formula; space group; theory; result
TaV12Ga3; Pmmm; ML-r2SCAN meta-GGA; reflectivity (550 nm) 57.9 %
La₈PtMg₂; C2/m, no. 12; ML-r2SCAN meta-GGA; ε_2^inter(1 eV) 46.9